Surrogate-model predictions

At the ML-estimated r2SCAN+rVV10 level, I4/mmm TaNi2(110) on Pnnm NiSb2(010) shows a work of separation of 2.6 J/m².
At the ML-estimated r2SCAN+rVV10 level, AlGaN2 (010) (Pmc21) [wurtzite (10-10)] deposited on YVO4 (110) (I41/amd) shows a work of separation of 1.1 J/m².
According to ML-estimated r2SCAN+rVV10, Nb2AlC (0001) (P63/mmc) deposited on CuGaS2 (101) (I-42d) (remark: this method failed a lab check: work of separation) has a work of separation of 3 J/m².
According to ML-estimated r2SCAN+rVV10, WP2 (010) (Cmc21) deposited on SrCaGe (100) (Pnma) (remark: this method failed a lab check: work of separation) has a work of separation of 1.6 J/m².